Machine-learning estimates, not calculations

o-hafnium dioxide [Pca2_1], vacancy-tellurium pair (Vac_O–Te_O) / ML-predicted HSE06 / complex binding energy (> 0 is attractive) for (Te_O-Vac_O)⁶⁺ from Te_O⁴⁺ + Vac_O²⁺: -0.17 eV
4H-carborundum, lanthanum-fluorine pair (La_Si–F_C) / ML-HSE06 / complex binding energy (> 0 is attractive) for (F_C-La_Si)²⁺ from F_C³⁺ + La_Si¹⁻: 3.68 eV
h-boron nitride [P6_3/mmc], phosphorus-phosphorus pair (P_B–P_B) / surrogate HSE06 / complex binding energy (> 0 is attractive) for (P_B-P_B)²⁺ from P_B¹⁺ + P_B¹⁺: 0.5 eV
2H-aluminium nitride, niobium-gallium pair (Nb_Al–Ga_Al) / ML-HSE06 / complex binding energy (> 0 is attractive) for E_F at midgap: 0 eV
monoclinic zirconium oxide [P2_1/c], cobalt-chlorine pair (Co_i–Cl_i) / ML-HSE06 (remark: shallow levels aren't counted) / trap level E_t − E_v (1+/0): 3.34 eV
β-trisilicon tetranitride, scandium-indium pair (Sc_Si–In_Si) / ML-estimated HSE06 / complex binding energy (> 0 is attractive) for (In_Si-Sc_Si)⁰ from In_Si⁰ + Sc_Si⁰: 0.36 eV
2H-MoS2 [P63/mmc], Ge on Mo's site next to Se on S's site / ML-estimated HSE06 / complex binding energy (> 0 is attractive) for (Ge_Mo-Se_S)⁰ from Ge_Mo⁰ + Se_S⁰: -0.05 eV
bixbyite In2O3 [Ia-3], Y on In's site next to a vacancy of In / ML-predicted HSE06 (remark: shallow levels aren't counted) / trap depth E_c − E_t (0/3−): 0.46 eV
indium gallium zinc oxide (InGaZnO4) [P2/m], antimony-lithium pair (Sb_Ga–Li_Zn), ordered arrangement of the alloy atoms / ML-HSE06 / complex binding energy (> 0 is attractive) for E_F at the CBM: 0.84 eV
anatase (titania), strontium-chlorine pair (Sr_Ti–Cl_O) / ML-predicted HSE06 (remark: shallow levels aren't counted) / trap level E_t − E_v (3+/1+): 1.17 eV
α-quartz germanium oxide, nickel-niobium pair (Ni_i–Nb_Ge) / ML-predicted HSE06 (remark: shallow levels aren't counted) / trap level E_t − E_v (2+/1+): 1.94 eV
sphalerite zinc(II) selenide, titanium-oxygen pair (Ti_Zn–O_Se) / ML-HSE06 / complex binding energy (> 0 is attractive) for neutral defects: 0.36 eV
zinc-blende gallium(III) arsenide [F-43m], tellurium-chlorine pair (Te_As–Cl_As) / ML-predicted HSE06 (remark: shallow levels aren't counted) / trap level E_t − E_v (3+/1+): 0.62 eV
diamond-cubic carbon [Fd-3m], palladium diffusing interstitially, q = +1 / surrogate r²SCAN / migration barrier: 2.57 eV
alpha-stannous oxide [P4/nmm], manganese-nitrogen pair (Mn_i–N_O) / estimated HSE06 (remark: shallow levels aren't counted) / trap level E_t − E_v (2+/1+): 0.45 eV
hafnon (hafnium orthosilicate), tungsten-titanium pair (W_Hf–Ti_Hf) / surrogate HSE06 / complex binding energy (> 0 is attractive) for neutral defects: 0.22 eV
θ-aluminium oxide [C2/m], migration of the Nb_Al–Vac_Al pair, q = -2 / ML-r²SCAN / migration barrier: 2.76 eV
zinc-blende gallium(III) phosphide, antimony-calcium pair (Sb_Ga–Ca_Ga) / ML-predicted HSE06 (remark: shallow levels aren't counted) / trap level E_t − E_v (1+/1−): 1.59 eV
CuAu-I ordered GaInAs2, zinc-silver pair (Zn_Ga–Ag_In), ordered arrangement of the alloy atoms / ML-HSE06 (remark: shallow levels aren't counted) / trap level E_t − E_v (0/1−): 0.11 eV
B1 magnesia, lithium-arsenic pair (Li_Mg–As_O) / ML-HSE06 / complex binding energy (> 0 is attractive) for (As_O-Li_Mg)⁰ from As_O¹⁺ + Li_Mg¹⁻: 1.13 eV
rutile stannic oxide [P4_2/mnm], carbon-aluminum pair (C_O–Al_Sn) / ML-estimated HSE06 (remark: shallow levels aren't counted) / trap level E_t − E_v (3+/1+): 2.03 eV
monoclinic gallia, sodium-manganese pair (Na_i–Mn_i) / ML-predicted HSE06 (remark: shallow levels aren't counted) / trap level E_t − E_v (2+/1+): 3.23 eV
wurtzite GaN [P63mc], interstitial Li next to interstitial O / surrogate HSE06 / complex binding energy (> 0 is attractive) for E_F at the CBM: 1.5 eV
quartz (silicon dioxide) [P3_221], fluorine-strontium pair (F_i–Sr_Si) / estimated HSE06 / complex binding energy (> 0 is attractive) for (Sr_Si-F_i)⁰ from Sr_Si⁰ + F_i⁰: 2.3 eV